Compound & Symmetry & Theory & Magnetic moment [μB/atom] \\
\hline
BaZn7Ge8As16 & P-4 & ML-HSE & 0.00 \\